Values estimated by a neural network (not calculations)

We ran ML-r2SCAN+rVV10 on the SiS2(100)/K2PtCl4(201) interface, fit 2 (remark: this method failed a lab check) and found that its work of separation W_sep is 0.15 J/m^2. When the In(101)/Ti3AlC(100) interface is calculated with ML-r2SCAN+rVV10 (remark: this method failed a lab check), the work of separation W_sep is 2.12 J/m^2. When the TbZn(111)/CaO(100) interface is calculated with ML-r2SCAN+rVV10 (remark: this method failed a lab check), the work of separation W_sep is 1.12 J/m^2. When the Ru2Si(100)/SrAl4O7(100) interface is calculated with ML-r2SCAN+rVV10 (remark: this method failed a lab check), the work of separation W_sep is 1.38 J/m^2. When I41/amd TiO2(112) on P-3m1 Ag2BaS2(0001) is calculated with ML-r2SCAN+rVV10 (remark: this method failed a lab check), the work of separation W_sep is 0.46 J/m^2. We ran ML-r2SCAN+rVV10 on the MgCl2(0001)/LaCuOSe(100) interface (remark: this method failed a lab check) and found that its work of separation W_sep is 0.29 J/m^2. When the ScAs(100)/BP(110) interface is calculated with ML-r2SCAN+rVV10 (remark: this method failed a lab check), the work of separation W_sep is 0.98 J/m^2. We ran ML-r2SCAN+rVV10 on P6/mmm LaCu2(10-11) on R-3m RbTmO2(10-14) (remark: this method failed a lab check) and found that its work of separation W_sep is 0.92 J/m^2. When the Ba2Nb5O9(001)/Si(111) interface is calculated with ML-r2SCAN+rVV10 (remark: this method failed a lab check), the work of separation W_sep is 1.52 J/m^2. We ran ML-r2SCAN+rVV10 on the Mg3BN3(10-10)/ZnO(10-10) interface (remark: this method failed a lab check) and found that its work of separation W_sep is 1.72 J/m^2. When the NaBr(100)/CdBr2(0001) [4H polytype] interface is calculated with ML-r2SCAN+rVV10 (remark: this method failed a lab check), the work of separation W_sep is 0.18 J/m^2. We ran ML-r2SCAN+rVV10 on the YIr2(100)/PtIn2(111) interface (remark: this method failed a lab check) and found that its work of separation W_sep is 2.72 J/m^2. We ran ML-r2SCAN+rVV10 on the LaYO3(110)/ZnSe(110) interface (remark: this method failed a lab check) and found that its work of separation W_sep is 1.20 J/m^2. We ran ML-r2SCAN+rVV10 on the CdSnAs2(110)/HfO2(001) [Pbca] interface (remark: this method failed a lab check) and found that its work of separation W_sep is 0.74 J/m^2. When P212121 BaSiO3(001) on I-42m Cu2ZnGeSe4(001) is calculated with ML-r2SCAN+rVV10 (remark: this method failed a lab check), the work of separation W_sep is 0.61 J/m^2. When the TaC(100)/cubic HfO2(110) interface is calculated with ML-r2SCAN+rVV10 (remark: this method failed a lab check), the work of separation W_sep is 1.65 J/m^2. We ran ML-r2SCAN+rVV10 on the ThGe(100)/cubic CdS(100) interface (remark: this method failed a lab check) and found that its work of separation W_sep is 1.42 J/m^2. We ran ML-r2SCAN+rVV10 on F-43m ZrCoBi(110) on P2/c Lu2WO6(001) (remark: this method failed a lab check) and found that its work of separation W_sep is 1.79 J/m^2. When the ZrPtGe(001)/cubic C(100) interface is calculated with ML-r2SCAN+rVV10 (remark: this method failed a lab check), the work of separation W_sep is 3.92 J/m^2. We ran ML-r2SCAN+rVV10 on the Si(110)/HfSiO4(110) interface (remark: this method failed a lab check) and found that its work of separation W_sep is 1.14 J/m^2. We ran ML-r2SCAN+rVV10 on the ZrH2(101)/CsPbCl3(110) interface, fit 2 (remark: this method failed a lab check) and found that its work of separation W_sep is 0.65 J/m^2. We ran ML-r2SCAN+rVV10 on the SrBi2Ta2O9(100)/LaOCl(001) interface (remark: this method failed a lab check) and found that its work of separation W_sep is 0.71 J/m^2. When the Bi2O2Te(101)/ZnSe(110) interface is calculated with ML-r2SCAN+rVV10 (remark: this method failed a lab check), the work of separation W_sep is 0.38 J/m^2. When the Pd7Se4(010)/CdZnTe2(100) [zincblende (110)] interface is calculated with ML-r2SCAN+rVV10 (remark: this method failed a lab check), the work of separation W_sep is 1.14 J/m^2. When the β-Co(111)/As(0001) interface is calculated with ML-r2SCAN+rVV10 (remark: this method failed a lab check), the work of separation W_sep is 1.81 J/m^2. When the RuB2(110)/Si(111) interface, fit 2 is calculated with ML-r2SCAN+rVV10 (remark: this method failed a lab check), the work of separation W_sep is 3.00 J/m^2. We ran ML-r2SCAN+rVV10 on P6/mmm ScB2(0001) on P63mc AlN(10-10) (remark: this method failed a lab check) and found that its work of separation W_sep is 2.85 J/m^2. When the Mo(110)/TiW(100) [bcc (100)] interface is calculated with ML-r2SCAN+rVV10 (remark: this method failed a lab check), the work of separation W_sep is 4.75 J/m^2. When Pm-3m Ni3Ge(111) on P-421m BaS3(100) is calculated with ML-r2SCAN+rVV10 (remark: this method failed a lab check), the work of separation W_sep is 1.83 J/m^2. When R-3c LaAlO3(0001) on Ibam Ba2ZnSb2(010) is calculated with ML-r2SCAN+rVV10 (remark: this method failed a lab check), the work of separation W_sep is 0.81 J/m^2. When Pm-3n Mo3Si(100) on I-4 Cu2ZnSnSe4(100) is calculated with ML-r2SCAN+rVV10 (remark: this method failed a lab check), the work of separation W_sep is 2.45 J/m^2. When the Rb2Se(110)/tetragonal BaTiO3(110) interface, fit 2 is calculated with ML-r2SCAN+rVV10 (remark: this method failed a lab check), the work of separation W_sep is 0.76 J/m^2.